Estimates for ideal, clean interfaces

Pmmn RuB2(110) with a Fm-3m Pd(110) overlayer
functional: surrogate r²SCAN+rVV10
work per unit area to separate the interface into two free surfaces: 4.1 J/m2

P63mc PbI2(0001) [4H polytype] with an I41/amd Mg2NF(101) overlayer
functional: surrogate r²SCAN+rVV10
work per unit area to separate the interface into two free surfaces: 0.3 J/m2

Pnma TiSi(210) with a Pbcn W2C(010) overlayer
functional: surrogate r²SCAN+rVV10
work per unit area to separate the interface into two free surfaces: 4.3 J/m2

Fd-3m YNi2(110) with a Cmcm YSi(010) overlayer
functional: surrogate r²SCAN+rVV10
work per unit area to separate the interface into two free surfaces: 2.7 J/m2

Cmc21 WP2(010) with a P213 CoSi(100) overlayer
functional: surrogate r²SCAN+rVV10
work per unit area to separate the interface into two free surfaces: 2 J/m2

P63/mmc V2AlC(10-10) with a P4/mbm Ta3B2(110) overlayer
functional: surrogate r²SCAN+rVV10
work per unit area to separate the interface into two free surfaces: 3.1 J/m2

Pmc21 AlGaN2(010) [wurtzite (10-10)] with a P2/c MgWO4(010) overlayer
functional: surrogate r²SCAN+rVV10
work per unit area to separate the interface into two free surfaces: 1.6 J/m2

I4/mcm CuAl2(110) on Cmcm ZrSi(111)
functional: surrogate r²SCAN+rVV10
work per unit area to separate the interface into two free surfaces: 2.2 J/m2

Pm-3m HfIr3(111) with a P63mc MoN(11-20) overlayer
functional: surrogate r²SCAN+rVV10
work per unit area to separate the interface into two free surfaces: 4.5 J/m2

Cmcm TlI(111) with a Pnma ZrPtGe(001) overlayer
functional: surrogate r²SCAN+rVV10
remark: this method failed a lab check: work of separation
work per unit area to separate the interface into two free surfaces: 1 J/m2

C2221 Y3TaO7(100) with a Fm-3m La(110) overlayer
functional: surrogate r²SCAN+rVV10
remark: this method failed a lab check: work of separation
work per unit area to separate the interface into two free surfaces: 1.8 J/m2

Pm-3m ThRh3(111) with a P21/c MoO2(100) overlayer
functional: surrogate r²SCAN+rVV10
work per unit area to separate the interface into two free surfaces: 2.2 J/m2

Fm-3m RbCl(100) with a P-3m1 NiTe2(0001) overlayer
functional: surrogate r²SCAN+rVV10
remark: this method failed a lab check: work of separation
work per unit area to separate the interface into two free surfaces: 0.2 J/m2

R-3 SbI3(10-11) with a P4/nmm CaHCl(001) overlayer
functional: surrogate r²SCAN+rVV10
work per unit area to separate the interface into two free surfaces: 0.2 J/m2

P63/mmc Pm(0001) with a P-6m2 WC(10-11) overlayer
functional: surrogate r²SCAN+rVV10
work per unit area to separate the interface into two free surfaces: 3.3 J/m2

Cmcm ZrSi2(021) with a Pm-3m CoAl(110) overlayer
functional: surrogate r²SCAN+rVV10
work per unit area to separate the interface into two free surfaces: 3.3 J/m2

R-3m Bi(01-12) on P6/mmm CoSn(10-10)
functional: surrogate r²SCAN+rVV10
work per unit area to separate the interface into two free surfaces: 1.5 J/m2

R-3m B6P(01-12) with a P63/mmc Ta2AlC(0001) overlayer
functional: surrogate r²SCAN+rVV10
remark: this method failed a lab check: work of separation
work per unit area to separate the interface into two free surfaces: 4.9 J/m2

P6/mmm FeSn(0001) on Im-3m W(111)
functional: surrogate r²SCAN+rVV10
work per unit area to separate the interface into two free surfaces: 5 J/m2

P-3m1 Li2CeP2(0001) with a P6/mmm AlB2(0001) overlayer
functional: surrogate r²SCAN+rVV10
remark: this method failed a lab check: work of separation
work per unit area to separate the interface into two free surfaces: 0.6 J/m2

Pm-3m Ti3AlC(100) with an Im-3m Ir3Ge7(110) overlayer
functional: surrogate r²SCAN+rVV10
work per unit area to separate the interface into two free surfaces: 3 J/m2

Fm-3m DyH2(110) on Pna21 MgGeN2(010)
functional: surrogate r²SCAN+rVV10
remark: this method failed a lab check: work of separation
work per unit area to separate the interface into two free surfaces: 1.7 J/m2

P4/mmm FeNi(101) on Pbam Ca2SnO4(101)
functional: surrogate r²SCAN+rVV10
remark: this method failed a lab check: work of separation
work per unit area to separate the interface into two free surfaces: 1.4 J/m2

P42/nmc ZrO2(001) on Pbca HfO2(001)
functional: surrogate r²SCAN+rVV10
work per unit area to separate the interface into two free surfaces: 2.9 J/m2

Fm-3m InTe(111) with a P63/mmc Ru(0001) overlayer
functional: surrogate r²SCAN+rVV10
work per unit area to separate the interface into two free surfaces: 2.1 J/m2

P-6m2 NbN(10-12) on Pnma ZrGe(110)
functional: surrogate r²SCAN+rVV10
work per unit area to separate the interface into two free surfaces: 2.7 J/m2

I4/mcm CuAl2(211) on Cmcm HfSi2(010)
functional: surrogate r²SCAN+rVV10
work per unit area to separate the interface into two free surfaces: 3.2 J/m2

R-3m Sb2Te3(0001) with an I4/mmm TaNi2(110) overlayer
functional: surrogate r²SCAN+rVV10
remark: this method failed a lab check: work of separation
work per unit area to separate the interface into two free surfaces: 1.6 J/m2

Pm-3m NdCd(111) with a Fm-3m Co2FeAl(111) overlayer
functional: surrogate r²SCAN+rVV10
work per unit area to separate the interface into two free surfaces: 3.2 J/m2

P-62m Pt2Ge(10-10) with a Fm-3m Pt(100) overlayer
functional: surrogate r²SCAN+rVV10
work per unit area to separate the interface into two free surfaces: 3.8 J/m2

Fm-3m Pd(111) with a P6/mmm YSi2(10-11) overlayer
functional: surrogate r²SCAN+rVV10
work per unit area to separate the interface into two free surfaces: 3.8 J/m2

R-3c AlF3(10-14) with a Pnma CaTiO3(001) overlayer
functional: surrogate r²SCAN+rVV10
work per unit area to separate the interface into two free surfaces: 1.5 J/m2